Approximate values from a learned model (not simulated directly)

1. C12H34B12Mg4 in P-1: ML-r²SCAN+rVV10 hole mass 7.5 m_e
2. Ra5Sb2OTe in P4/mmm: ML-r²SCAN+rVV10 hole mass 0.42 m_e
3. Cu2TiF6 in P42/mnm: ML-r²SCAN hole mass 9.4 m_e
4. Ag2BeSnSe4 in I-42m: ML-r²SCAN hole mass 0.62 m_e
5. Cs2Ca2BiPtI5 in R-3m: ML-r²SCAN+rVV10 hole mass 1.34 m_e
6. LiSrGa2AlN4 in P42/m: ML-r²SCAN+rVV10 hole mass 1.36 m_e
7. LiMg2AlF8 in P-421m: ML-r²SCAN hole mass 10.1 m_e
8. SrCaMo(AsO4)2 in P-1: ML-r²SCAN+U hole mass 9.5 m_e
9. Mg2BrF3 in P42/mcm: ML-r²SCAN+rVV10 hole mass 2.02 m_e
10. C12H9Br2IN2Zn in P-1: ML-r²SCAN+rVV10 hole mass 5.2 m_e
11. Sr2MnPdO6 in R-3m: ML-r²SCAN+U hole mass 4.3 m_e
12. K2ThSrTe4 in P2/m: ML-r²SCAN+rVV10 hole mass 0.95 m_e
13. CaTi4PbO10 in P-1: ML-r²SCAN+rVV10, without spin-orbit coupling, averaged at 300 K, over all directions mean hole mass 3.4 mₑ
14. FrHBrCl in Pm: ML-r²SCAN+rVV10 hole mass 2.50 m_e
15. Si5Ge4As4 in P3m1: ML-r²SCAN hole mass 0.34 m_e
16. Sr3Ca3Te2S4 in Pna21: ML-r²SCAN+rVV10 hole mass 0.70 m_e
17. Tl3SbS3 in R3m: ML-r²SCAN hole mass 0.92 m_e
18. RbNa2PO4 in P-421c: ML-r²SCAN+rVV10 hole mass 9.6 m_e
19. Tl2PF5 in Cmcm: ML-r²SCAN+rVV10 hole mass 1.44 m_e
20. Ag7Te6F31 in P1: ML-r²SCAN hole mass 22.0 m_e
21. RbSb2(PO4)(SO4)2 in P-1: ML-r²SCAN hole mass 4.0 m_e
22. ordered Mg0.5Cd0.5GeO3 in P63/mmc: ML-r²SCAN hole mass 2.74 m_e
23. Tl2AmP2S7 in C2/m: ML-r²SCAN+rVV10 hole mass 5.4 m_e
24. RbTlAg2Cl4 in I222: ML-r²SCAN+rVV10 hole mass 0.77 m_e
25. LaH20C26N3Cl4O2 in Pm: ML-r²SCAN+rVV10 hole mass 4.3 m_e
26. C3BrF2 in P21/c: ML-r²SCAN+rVV10 hole mass 4.0 m_e
27. Tl2CdSiTe4 in I-42m: ML-r²SCAN+rVV10 hole mass 0.52 m_e
28. Y4BeTe3HN3 in Pmna: ML-r²SCAN+rVV10 hole mass 0.49 m_e
29. Cs2CaTe2 in Ibam: ML-r²SCAN+rVV10 hole mass 2.32 m_e
30. K3Ta3O6(GaO3)2 in P-62m: ML-r²SCAN hole mass 5.2 m_e
31. K2Pt(CN)4Br2 in P21/c: ML-r²SCAN hole mass 2.94 m_e
32. CuRhSe2 in R-3m: ML-r²SCAN hole mass 1.22 m_e